We used a machine-learned model to estimate what the named method would give for every value below; these are not calculations or measurements. Some random noise has been added.

Property: interfacial segregation energy (energy at the preferred interface site, taking the semiconductor interior as zero); system: an interstitial lithium atom at an interface site in the Au/Si (110) stack (remark: an idealized interface); ML-predicted r²SCAN value: -1.0 eV.
In the ML-predicted r²SCAN description of the boron interstitial at the interface that SiGe (001) forms with Sc2Sb (remark: an idealized interface), the interfacial segregation energy is -3.2 eV.
Based on ML-predicted r²SCAN, the interface segregation energy (lowest-energy interface site minus semiconductor bulk site) for silver at an interstitial site sitting between the Mo (bcc) film and the Ge (001) surface (remark: an idealized interface) is estimated at -2.2 eV.
Going by ML-predicted r²SCAN, the minimum segregation energy (interface minus semiconductor interior, at the most favourable site) for scandium at an interstitial site at the interface between Cu and Si (111) (remark: an idealized interface) should be -0.9 eV.
The short answer is that the ML-predicted r²SCAN dopant segregation energy (positive if the dopant prefers the semiconductor interior to every interface site) for antimony at a site normally held by Si at the interface of MnSi on SiGe (001) (remark: an idealized interface) is -0.7 eV.
The interfacial dopant segregation energy that ML-predicted r²SCAN assigns to scandium at an interstitial site sitting between the Y (hcp) film and the SiGe (001) surface (remark: an idealized interface) is -1.4 eV.
The ML-predicted r²SCAN result for the dopant segregation energy of a single arsenic atom replacing Ge at the interface between C49-TiSi2 and Ge (111) (remark: an idealized interface) is -1.9 eV.
Entry for an interstitial titanium atom at an interface site in the PtSn/Si (110) stack (remark: an idealized interface): ML-predicted r²SCAN interface segregation energy = -2.0 eV.
With ML-predicted r²SCAN, the best-site segregation energy (interface minus semiconductor interior) for interstitial aluminum where V3Si (A15) meets Ge (001) (remark: an idealized interface) is about -3.0 eV.
In the case of the Hf_i defect at the junction of NiGe (MnP type) and Si (111) (remark: an idealized interface), the bulk-to-interface segregation energy from ML-predicted r²SCAN is -1.9 eV.
ML-predicted r²SCAN segregation energy (minimum dopant energy over interface sites minus its energy within the semiconductor) for an extra ruthenium atom between lattice sites at the interface of Si (111) with an overlayer of Zn (remark: an idealized interface): -2.04 eV.
